Surrogate-model predictions

| crystal | space group | system | method | result |
|---|---|---|---|---|
| SiC | P63mc | vacancy-mediated Sr diffusion, 4H, on C's site, paired with a vacancy of C, charge +2 | surrogate r2SCAN | kinetic barrier to long-range diffusion 5.03 eV |
| Ag | Fm-3m | I_Ag bound to a nearest-neighbour Ag vacancy, fcc | ML-predicted r2SCAN | migration barrier 0.65 eV |
| SrTiO3 | I4/mcm | interstitial fluorine diffusion, tetragonal, charge -1 | ML-predicted HSE06 | activation energy for migration 1.04 eV |
| ZrO2 | P42/nmc | vacancy-mediated Fe diffusion, tetragonal, on Zr's site, paired with a vacancy of Zr, charge -5 | surrogate HSE06 | long-range migration barrier 2.68 eV |
| CdTe | - | W(i) in charge state +2, zinc-blende | estimated HSE06 | energy barrier for diffusion (excluding formation) 1.12 eV |
| InP | - | Al(i) [+3], zinc-blende | ML-predicted r2SCAN | migration barrier 1.47 eV |
| ZrN | Fm-3m | Te_N with a neighbouring V_N, rock-salt | ML-r2SCAN | migration enthalpy 4.04 eV |
| WS2 | P63/mmc | interstitial Ca atom in the +2 charge state, bulk 2H | estimated HSE06 | migration energy 1.4 eV |
| fluorite CaF2 | - | interstitial Au atoms with charge +2 | estimated r2SCAN | migration energy 1.95 eV |
| HfO2 | P21/c | indium hopping via vacancies, monoclinic, on Hf's site, paired with a vacancy of Hf, charge -5 | ML-HSE06 | activation energy for migration 2.49 eV |
| SiGe | F-43m | Co migration by the interstitial mechanism, ordered zinc-blende, charge +1 | surrogate r2SCAN | migration barrier 0.56 eV |
| C | Fd-3m | interstitially diffusing O [0], diamond-cubic | estimated r2SCAN | activation energy for migration 4.05 eV |
| ZnTe | - | Zn-site Hf with an adjacent Zn vacancy carrying total charge 0, zinc-blende | ML-r2SCAN | migration barrier 1.46 eV |
| GeO2 | P3121 | diffusing B interstitials in the +1 charge state, α-quartz | ML-predicted r2SCAN | kinetic barrier to long-range diffusion 1.69 eV |
| La2O3 | - | Br_i with charge +1, hexagonal | ML-estimated r2SCAN | migration enthalpy 1.14 eV |
| LaAlO3 | - | Ge_i in the +2 charge state, rhombohedral | surrogate HSE06 | migration barrier 1.61 eV |
| Al2O3 | - | interstitial I [-1], corundum | estimated r2SCAN | hopping barrier for long-range diffusion 1.57 eV |
| GaP | F-43m | As_P bound to a nearest-neighbour P vacancy with charge -2, zinc-blende | estimated HSE06 | migration enthalpy 2.69 eV |
| AlN | P63mc | Ge migration by the interstitial mechanism, wurtzite, charge -2 | surrogate HSE06 | energy barrier for diffusion (excluding formation) 1.68 eV |
| MoS2 | P63/mmc | interstitial H in the +1 charge state, bulk 2H | ML-r2SCAN | migration barrier 0.54 eV |
| GaAs | F-43m | diffusing O interstitials in the 0 charge state, zinc-blende | estimated HSE06 | diffusion barrier 2.06 eV |
| Sc2O3 | Ia-3 | interstitial Hf diffusion, bixbyite, charge +4 | surrogate r2SCAN | hopping barrier for long-range diffusion 2.38 eV |
| TiSi2 | Fddd | C_Si–V_Si pair, C54 | estimated r2SCAN | rate-limiting migration barrier 1.05 eV |
| AlAs | - | Ca atom at an interstitial site carrying total charge +2, zinc-blende | surrogate r2SCAN | rate-limiting migration barrier 1.51 eV |